Formula, Functional, Remark, Work of separation W_sep without relaxation [J m-2]
Pb3Pt gate on amorphous HfO2, ML-r²SCAN, a learned potential made the glass, 0.2
Ni3Cu on amorphous ZrO2, ML-r²SCAN, a learned potential made the glass, 1.8
"W3Ti gate on amorphous Al2O3, with 7 interfacial O atoms per nm²", ML-r²SCAN, a learned potential made the glass, 2.1
crystalline Mo3ScN4 gate on amorphous Al2O3, ML-r²SCAN, a learned potential made the glass, 1.5
crystalline HfAlN2 gate on amorphous ZrO2, ML-r²SCAN, a learned potential made the glass, 3.6
largely disordered LaTc gate on amorphous ZrO2, ML-r²SCAN, a learned potential made the glass, 4.0
"ReTi gate on amorphous ZrO2, with 2 interfacial O atoms per nm²", ML-r²SCAN, a learned potential made the glass, 4.2
MgNb on amorphous ZrO2, ML-r²SCAN, a learned potential made the glass, 2.1
crystalline Sb3Y on amorphous HfO2 with 7 O/nm² between them, ML-r²SCAN, a learned potential made the glass, 3.4
Ti3Nb gate on amorphous ZrO2, ML-r²SCAN, a learned potential made the glass, 4.5
"Au3Nb gate on amorphous Al2O3, with 4.5 interfacial O atoms per nm²", ML-r²SCAN, a learned potential made the glass, 2.4
"Co3Ru gate on amorphous ZrO2, with 2 interfacial O atoms per nm²", ML-r²SCAN, a learned potential made the glass, 2.3
Ga3Cu gate on amorphous SiO2, ML-r²SCAN, a learned potential made the glass, 0.1
Mo3Cr on amorphous SiO2, ML-r²SCAN, a learned potential made the glass, 1.8
In3Ru gate on amorphous HfO2, ML-r²SCAN, a learned potential made the glass, 0.5
crystalline Ru3Sn gate on amorphous SiO2, ML-r²SCAN, a learned potential made the glass, 0.4
"AuLu gate on amorphous ZrO2, with 2 interfacial O atoms per nm²", ML-r²SCAN, a learned potential made the glass, 4.2
crystalline HfTiC2 on amorphous HfO2, ML-r²SCAN, a learned potential made the glass, 1.9
"Ti3Al gate on amorphous HfO2, with 4.5 interfacial O atoms per nm²", ML-r²SCAN, a learned potential made the glass, 3.7
IrMn on amorphous SiO2, ML-r²SCAN, a learned potential made the glass, 1.0
"largely disordered AlNb gate on amorphous ZrO2, with 2 interfacial O atoms per nm²", ML-r²SCAN, a learned potential made the glass, 3.2
MoOs gate on amorphous SiO2, ML-r²SCAN, a learned potential made the glass, 1.6
VPd gate on amorphous HfO2, ML-r²SCAN, a learned potential made the glass, 2.3
"crystalline Lu gate on amorphous HfO2, with 7 interfacial O atoms per nm²", ML-r²SCAN, a learned potential made the glass, 4.3